Values estimated by a neural network for real and hypothetical materials (not first-principles results):

We ran ML-r2SCAN on orthorhombic La₆Cu₅ intermetallic [Immm, orthorhombic] and found that its ⟨ε2^inter⟩ (800–2500 nm) is 36.7.

When Y8P3NO4 [R-3m] is calculated with ML-r2SCAN, the ⟨ε2^inter⟩ (800–2500 nm) is 12.8.

When Y3S4Al7 [C2/m] is calculated with ML-r2SCAN, the ⟨ε2^inter⟩ (800–2500 nm) is 38.8.

We ran ML-r2SCAN on rhombohedral Ti₂Ni₂Mo₃ intermetallic [R3̄m, rhombohedral] and found that its ⟨ε2^inter⟩ (800–2500 nm) is 58.3.

We ran ML-r2SCAN on monoclinic La₄Mg₃Ni₂ intermetallic [P2/m, monoclinic] and found that its ⟨ε2^inter⟩ (800–2500 nm) is 41.6.

We ran ML-r2SCAN on YZrTi4As2 [Cmcm] and found that its ⟨ε2^inter⟩ (800–2500 nm) is 34.4.

When orthorhombic Y₂IrSi₃ (yttrium iridium silicide) [Fmmm, orthorhombic] is calculated with ML-r2SCAN, the ⟨ε2^inter⟩ (800–2500 nm) is 23.5.

When tetragonal Sc₅RuPd₄ intermetallic [P4̄, tetragonal] is calculated with ML-r2SCAN, the ⟨ε2^inter⟩ (800–2500 nm) is 26.7.

When Ta5Nb6Pt [Immm] is calculated with ML-r2SCAN, the ⟨ε2^inter⟩ (800–2500 nm) is 52.7.

We ran ML-r2SCAN on tetragonal SrPt₄Sn₂ intermetallic [P4₂/mnm, tetragonal] and found that its ⟨ε2^inter⟩ (800–2500 nm) is 32.6.

We ran ML-r2SCAN+rVV10 on rhombohedral Zr₃CrS₈ (zirconium chromium sulfide) [R3̄m, rhombohedral] and found that its ⟨ε2^inter⟩ (800–2500 nm) is 4.5.

We ran ML-r2SCAN on Ca2Ir3CuSi4 [P-4m2] and found that its ⟨ε2^inter⟩ (800–2500 nm) is 50.5.

When orthorhombic SnZnAl₆Ca₂Sb₆ [Immm, orthorhombic] is calculated with ML-r2SCAN, the ⟨ε2^inter⟩ (800–2500 nm) is 16.1.

When orthorhombic Cr₂MnCo intermetallic [Amm2, orthorhombic] is calculated with ML-r2SCAN, the ⟨ε2^inter⟩ (800–2500 nm) is 31.5.

We ran ML-r2SCAN on tetragonal Ca₆LiIn₂ intermetallic [P4₂/mnm, tetragonal] and found that its ⟨ε2^inter⟩ (800–2500 nm) is 39.6.

When cubic MnMgIrSi (manganese magnesium iridium silicide) [F4̄3m, cubic] is calculated with ML-r2SCAN, the ⟨ε2^inter⟩ (800–2500 nm) is 16.6.